Estimates for ideal, clean interfaces

{"formula": "La(111) (Fm-3m)/NbAs2(001) (C2/m)", "xc": "ML-estimated r2SCAN+rVV10", "work of separation W_sep [J/m2]": 3.79}